Values estimated by a neural network for real and hypothetical materials (not first-principles results)

amorphous Si64Al30Mg6 oxide by ML-r²SCAN (remark: a learned potential made the glass) => per-atom formation energy -2.96 eV atom⁻¹
a-Ge26Se74 (at.%) by ML-r2SCAN+D3 (remark: a learned potential made the glass) => per-atom formation energy -0.13 eV atom⁻¹
amorphous Ge24Sb6Te70 by ML-r2SCAN+D3 (remark: a learned potential made the glass) => per-atom formation energy 0.06 eV atom⁻¹
a-Si0.5Al0.39Ta0.11O1.423N0.291 by ML-r²SCAN (remark: a learned potential made the glass) => per-atom formation energy -2.61 eV atom⁻¹
a-Ga21Si17Te62 (at.%) by ML-r2SCAN+D3 (remark: a learned potential made the glass) => per-atom formation energy -0.13 eV atom⁻¹
a-(Sc2O3)0.352(Ta2O5)0.287(SiO2)0.361 by ML-r²SCAN (remark: a learned potential made the glass) => per-atom formation energy -3.21 eV atom⁻¹
amorphous Ge34As30Se26S10 by ML-r2SCAN+D3 (remark: a learned potential made the glass) => per-atom formation energy -0.05 eV atom⁻¹
a-(SiO2)0.727(La2O3)0.212(TiO2)0.061 by ML-r²SCAN (remark: a learned potential made the glass) => per-atom formation energy -3.23 eV atom⁻¹
a-(SiO2)0.736(Ta2O5)0.149(TiO2)0.115 by ML-r²SCAN (remark: a learned potential made the glass) => per-atom formation energy -2.94 eV atom⁻¹
a-(SiO2)0.654(Y2O3)0.268(Ta2O5)0.039(TiO2)0.039 by ML-r²SCAN (remark: a learned potential made the glass) => per-atom formation energy -3.29 eV atom⁻¹
a-Ga14Ge28As11Te44Se3 (at.%) by ML-r2SCAN+D3 (remark: a learned potential made the glass) => per-atom formation energy -0.05 eV atom⁻¹
a-Si0.64Sr0.29Ti0.07O1.466N0.163 by ML-r²SCAN (remark: a learned potential made the glass) => per-atom formation energy -2.87 eV atom⁻¹
a-Bi16Ga7Te77 (at.%) by ML-r2SCAN+D3 (remark: a learned potential made the glass) => per-atom formation energy -0.06 eV atom⁻¹
a-Ge19As32Se4S45 (at.%) by ML-r2SCAN+D3 (remark: a learned potential made the glass) => per-atom formation energy -0.12 eV atom⁻¹
a-Si0.82La0.18O1.342N0.379 by ML-r²SCAN (remark: a learned potential made the glass) => per-atom formation energy -2.59 eV atom⁻¹
a-Ge48S52 (at.%) by ML-r2SCAN+D3 (remark: a learned potential made the glass) => per-atom formation energy -0.19 eV atom⁻¹
amorphous As24Ga16Se60 by ML-r2SCAN+D3 (remark: a learned potential made the glass) => per-atom formation energy -0.23 eV atom⁻¹
a-Ge40As19Se28S13 (at.%) by ML-r2SCAN+D3 (remark: a learned potential made the glass) => per-atom formation energy -0.07 eV atom⁻¹
a-(SiO2)0.778(Ta2O5)0.111(TiO2)0.111 by ML-r²SCAN (remark: a learned potential made the glass) => per-atom formation energy -2.94 eV atom⁻¹
amorphous Al56As26Ta18 oxide by ML-r²SCAN (remark: a learned potential made the glass) => per-atom formation energy -2.78 eV atom⁻¹
amorphous Sb21As10Ge13Se56 by ML-r2SCAN+D3 (remark: a learned potential made the glass) => per-atom formation energy -0.14 eV atom⁻¹
amorphous Sb24Ge12Se64 by ML-r2SCAN+D3 (remark: a learned potential made the glass) => per-atom formation energy -0.18 eV atom⁻¹
a-Ge33Sb21Te10Se36 (at.%) by ML-r2SCAN+D3 (remark: a learned potential made the glass) => per-atom formation energy -0.05 eV atom⁻¹
a-Ge19Sb36S45 (at.%) by ML-r2SCAN+D3 (remark: a learned potential made the glass) => per-atom formation energy -0.13 eV atom⁻¹
a-Ge11Si15Se74 (at.%) by ML-r2SCAN+D3 (remark: a learned potential made the glass) => per-atom formation energy -0.23 eV atom⁻¹
amorphous Ge40Se21Te39 by ML-r2SCAN+D3 (remark: a learned potential made the glass) => per-atom formation energy -0.01 eV atom⁻¹
a-Ge0.69Sc0.31O1.532N0.209 by ML-r²SCAN (remark: a learned potential made the glass) => per-atom formation energy -2.31 eV atom⁻¹
amorphous Y53Si32Ta15 oxide by ML-r²SCAN (remark: a learned potential made the glass) => per-atom formation energy -3.40 eV atom⁻¹
amorphous Si56Y33La11 oxide by ML-r²SCAN (remark: a learned potential made the glass) => per-atom formation energy -3.32 eV atom⁻¹
a-Ga0.8Al0.2O0.982N0.345 by ML-r²SCAN (remark: a learned potential made the glass) => per-atom formation energy -1.97 eV atom⁻¹
amorphous Ge19Si40Te27Sb14 by ML-r2SCAN+D3 (remark: a learned potential made the glass) => per-atom formation energy 0.02 eV atom⁻¹
amorphous Si78Sc11La11 oxide by ML-r²SCAN (remark: a learned potential made the glass) => per-atom formation energy -3.07 eV atom⁻¹